Surrogate-model predictions

{"compound": "SrNb₂O₆(101) (P2₁/c) grown on BaGeO₃(001) (P2₁2₁2₁)", "method": "estimated r2SCAN+rVV10", "work of separation [J/m²]": 0.9}
{"compound": "SrAg₅(101̄0) (P6/mmm) grown on Li(110) (Im3̄m)", "method": "estimated r2SCAN+rVV10", "work of separation [J/m²]": 1.62}
{"compound": "CuMnAs(001) (P4/nmm) grown on LiPd(101̄1) (P6̄m2)", "method": "estimated r2SCAN+rVV10", "work of separation [J/m²]": 2.78}
{"compound": "NiS(112̄0) (R3m) grown on BaAgP(101̄0) (P6₃/mmc)", "method": "estimated r2SCAN+rVV10", "remark": "this method failed a lab check: work of separation", "work of separation [J/m²]": 1.02}
{"compound": "NbRh₃(110) (Pm3̄m) grown on AuSn(0001) (P6₃/mmc)", "method": "estimated r2SCAN+rVV10", "work of separation [J/m²]": 3.39}
{"compound": "Rh(111) (Fm3̄m) grown on MoGe₂(001) (Pnma)", "method": "estimated r2SCAN+rVV10", "work of separation [J/m²]": 4.31}
{"compound": "ThP(100) (Fm3̄m) grown on B₁₃C₂(011̄5) (R3̄m)", "method": "estimated r2SCAN+rVV10", "work of separation [J/m²]": 2.61}
{"compound": "P-3m1 Mg3Sb2(0001) on Fm-3m Tl2PtCl6(111)", "method": "estimated r2SCAN+rVV10", "work of separation [J/m²]": 0.81}
{"compound": "Ti₂N(110) (P4₂/mnm) grown on SrGa₂Te₄(110) (Cccm)", "method": "estimated r2SCAN+rVV10", "remark": "this method failed a lab check: work of separation", "work of separation [J/m²]": 2.75}
{"compound": "Sn(100) (I4₁/amd) grown on BaCu₂O₂(100) (I4₁/amd)", "method": "estimated r2SCAN+rVV10", "remark": "this method failed a lab check: work of separation", "work of separation [J/m²]": 0.88}
{"compound": "Sr₃SnO(110) (Pm3̄m) grown on Ti₃Se₄(101̄0) (P6₃/m)", "method": "estimated r2SCAN+rVV10", "work of separation [J/m²]": 1}
{"compound": "CuAl(001) (C2/m) grown on RbN₃(101) (I4/mcm)", "method": "estimated r2SCAN+rVV10", "remark": "this method failed a lab check: work of separation", "work of separation [J/m²]": 0.73}
{"compound": "P-3m1 La2O2Se(0001) on P63/mmc Zr2N2S(0001)", "method": "estimated r2SCAN+rVV10", "work of separation [J/m²]": 1.45}
{"compound": "ScAs(100) (Fm3̄m) grown on ScTe(101̄1) (P6₃/mmc)", "method": "estimated r2SCAN+rVV10", "work of separation [J/m²]": 0.98}
{"compound": "TaB(111) (Cmcm) grown on Tb₂O₂Te(101) (I4/mmm)", "method": "estimated r2SCAN+rVV10", "remark": "this method failed a lab check: work of separation", "work of separation [J/m²]": 1.64}
{"compound": "ThRh₃(100) (Pm3̄m) grown on Cs₂O(101̄4) (R3̄m)", "method": "estimated r2SCAN+rVV10", "remark": "this method failed a lab check: work of separation", "work of separation [J/m²]": 1.39}
{"compound": "ZrN(100) (Fm3̄m) grown on Cu₂GeTe₃(010) (Imm2)", "method": "estimated r2SCAN+rVV10", "work of separation [J/m²]": 1.01}
{"compound": "P63/mmc Ru(10-10) on I-42d AgGaS2(110)", "method": "estimated r2SCAN+rVV10", "remark": "this method failed a lab check: work of separation", "work of separation [J/m²]": 2.43}
{"compound": "PdSe₂(001) (Pbca) grown on NaCl(110) (Fm3̄m)", "method": "estimated r2SCAN+rVV10", "work of separation [J/m²]": 0.25}
{"compound": "CuAl(112̄) (C2/m) grown on Hf₃AlN(010) (Cmcm)", "method": "estimated r2SCAN+rVV10", "work of separation [J/m²]": 3.89}
{"compound": "TaO₂(100) (P4₂/mnm) grown on Be(0001) (P6₃/mmc)", "method": "estimated r2SCAN+rVV10", "work of separation [J/m²]": 1.68}
{"compound": "Fm-3m HfN(100) on P-3m1 MgBe2N2(10-11)", "method": "estimated r2SCAN+rVV10", "remark": "this method failed a lab check: work of separation", "work of separation [J/m²]": 0.78}
{"compound": "SrTl(110) (Pm3̄m) grown on BaZrO₃(110) (Pm3̄m)", "method": "estimated r2SCAN+rVV10", "remark": "this method failed a lab check: work of separation", "work of separation [J/m²]": 1.43}
{"compound": "P63/mmc Ti(0001) on Pnma Co2Si(100)", "method": "estimated r2SCAN+rVV10", "work of separation [J/m²]": 6.04}